rhombohedral Rb₂InSb₆Se₄O₈ (R-3m)
functional: ML-PBEsol + spin-orbit coupling
resistivity ρ at 300 K: 123 micro-ohm cm

orthorhombic Sr₂NiAs₃ (Fmmm)
functional: ML-r2SCAN meta-GGA
formation enthalpy: -0.9 eV per atom

rhombohedral CaSi(BO₃)₂ (R-3), substitutional Li on the Ca site (LiCa)
functional: ML-HSE06 hybrid DFT
remark: further charges may be stable
(0/-) defect level above the top of the valence band: 0.9 eV

hexagonal ordered Hf₁.₇₅Ti₀.₂₅SiC (P6₃/mmc)
functional: ML-r2SCAN meta-GGA
resistivity ρ at 300 K: 27 micro-ohm cm

double-layer RuOCl₂
functional: ML-r2SCAN+rVV10
remark: this method failed a lab check
reversible work of separation per unit interface area: 0.27 J m-2

tetragonal Be₁₅CrO₁₆ (P-4m2)
functional: ML-HSE06 hybrid DFT
high-frequency dielectric constant: 3.1

NaPrO2 (I41/amd)
functional: ML-HSE06 hybrid DFT
remark: 4f levels left out
estimated bandgap: 4.9 eV

In0.0625Ga0.9375Sb/Al0.6875Ga0.3125As0.4375Sb0.5625 on GaSb(001)
functional: ML-HSE06 + spin-orbit coupling
remark: this method failed a lab check
valence band discontinuity ΔEv (positive if higher in In₀.₀₆₂₅Ga₀.₉₃₇₅Sb): 0.4 eV